amorphous Sc55Ga45 oxide by ML-r2SCAN (remark: a learned potential made the glass) → predicted E_gap (incl. tail states) 3.7 eV
amorphous Al12.5Si11.8Sr11.4Ti3.5O60.8 by ML-HSE06 (remark: a learned potential made the glass) → predicted E_gap (incl. tail states) 4.9 eV
amorphous lanthanum-germanium-antimony (49 at.% La, 45 at.% Ge and 6 at.% Sb) by ML-HSE06 (remark: a learned potential made the glass) → predicted bandgap without tail states 2.4 eV
amorphous Ga23Se44Te33 by ML-HSE06 (remark: a learned potential made the glass) → predicted bandgap without tail states 1.5 eV
amorphous Si30.8Sc5.4O51.6N12.1 by ML-r2SCAN (remark: a learned potential made the glass) → predicted E_gap (incl. tail states) 3.5 eV
amorphous Sb71Ti29 oxynitride with 40% N by ML-r2SCAN (remark: a learned potential made the glass) → predicted E_gap (incl. tail states) 1.8 eV
amorphous arsenic-antimony-selenium (7 at.% As, 16 at.% Sb and 77 at.% Se) by ML-r²SCAN+D3 (remark: a learned potential made the glass) → predicted bandgap without tail states 1.2 eV
amorphous Ta19Mg9.3Ge5O66.7 by ML-HSE06 (remark: a learned potential made the glass) → predicted E_gap (incl. tail states) 4.8 eV
amorphous Ti18.4Ta12.8O68.8 by ML-r2SCAN (remark: a learned potential made the glass) → predicted E_gap (incl. tail states) 3.0 eV
amorphous germanium-arsenic-sulfur (37 at.% Ge, 21 at.% As and 42 at.% S) by ML-HSE06 (remark: a learned potential made the glass) → predicted bandgap without tail states 2.0 eV
amorphous Si16Y13.3Ta8.8O37.7N24.1 by ML-HSE06 (remark: a learned potential made the glass) → predicted E_gap (incl. tail states) 3.7 eV
amorphous Si22.5Sr10.7Ti3.7O63.1 by ML-r2SCAN (remark: a learned potential made the glass) → predicted E_gap (incl. tail states) 3.4 eV
amorphous Si52Mg29Al11Ta8 oxide by ML-r2SCAN (remark: a learned potential made the glass) → predicted E_gap (incl. tail states) 4.2 eV
amorphous germanium-silicon-sulfur (24 at.% Ge, 18 at.% Si and 58 at.% S) by ML-r²SCAN+D3 (remark: a learned potential made the glass) → predicted bandgap without tail states 2.2 eV
amorphous Ge45Ga26Te17Se12 by ML-HSE06 (remark: a learned potential made the glass) → predicted bandgap without tail states 1.7 eV
Ti-doped SiO2 glass (9 cation % Ti) by ML-r2SCAN (remark: a learned potential made the glass) → predicted E_gap (incl. tail states) 4.1 eV
amorphous silicon-antimony-sulfur (30 at.% Si, 8 at.% Sb and 62 at.% S) by ML-r²SCAN+D3 (remark: a learned potential made the glass) → predicted bandgap without tail states 2.6 eV
amorphous germanium-selenium-sulfur (43 at.% Ge, 46 at.% Se and 11 at.% S) by ML-HSE06 (remark: a learned potential made the glass) → predicted bandgap without tail states 2.1 eV
amorphous germanium-silicon-tellurium-selenium (6 at.% Ge, 24 at.% Si, 42 at.% Te and 28 at.% Se) by ML-r²SCAN+D3 (remark: a learned potential made the glass) → predicted bandgap without tail states 1.5 eV
amorphous Mg15Si14.2Ta5.6Ti2.6O62.6 by ML-r2SCAN (remark: a learned potential made the glass) → predicted E_gap (incl. tail states) 3.5 eV
amorphous Si31.4Ta4.7O42.8N21.1 by ML-HSE06 (remark: a learned potential made the glass) → predicted E_gap (incl. tail states) 3.4 eV
amorphous Si16.2Ta14.8Al3.4O47.2N18.3 by ML-HSE06 (remark: a learned potential made the glass) → predicted E_gap (incl. tail states) 3.5 eV
amorphous Si22.5Sr8.1Mg8.1O61.2 by ML-r2SCAN (remark: a learned potential made the glass) → predicted E_gap (incl. tail states) 4.4 eV
amorphous Mg-doped SiO2 (4 cation % Mg) by ML-r2SCAN (remark: a learned potential made the glass) → predicted E_gap (incl. tail states) 5.0 eV
amorphous germanium-silicon-tellurium-selenium (21 at.% Ge, 12 at.% Si, 24 at.% Te and 43 at.% Se) by ML-HSE06 (remark: a learned potential made the glass) → predicted bandgap without tail states 1.8 eV
amorphous germanium-arsenic-selenium-sulfur (23 at.% Ge, 30 at.% As, 18 at.% Se and 29 at.% S) by ML-r²SCAN+D3 (remark: a learned potential made the glass) → predicted bandgap without tail states 1.7 eV
amorphous gallium-silicon-selenium (47 at.% Ga, 11 at.% Si and 42 at.% Se) by ML-r²SCAN+D3 (remark: a learned potential made the glass) → predicted bandgap without tail states 1.8 eV
amorphous germanium-silicon-tellurium-selenium (49 at.% Ge, 18 at.% Si, 15 at.% Te and 18 at.% Se) by ML-HSE06 (remark: a learned potential made the glass) → predicted bandgap without tail states 1.5 eV
amorphous Si46Al38Y16 oxynitride with 32% N by ML-HSE06 (remark: a learned potential made the glass) → predicted E_gap (incl. tail states) 4.4 eV
amorphous Ge60Al40 oxide by ML-r2SCAN (remark: a learned potential made the glass) → predicted E_gap (incl. tail states) 3.6 eV
amorphous gallium-germanium-tellurium (6 at.% Ga, 23 at.% Ge and 71 at.% Te) by ML-r²SCAN+D3 (remark: a learned potential made the glass) → predicted bandgap without tail states 0.9 eV
amorphous antimony-selenium-sulfur (30 at.% Sb, 26 at.% Se and 44 at.% S) by ML-HSE06 (remark: a learned potential made the glass) → predicted bandgap without tail states 1.7 eV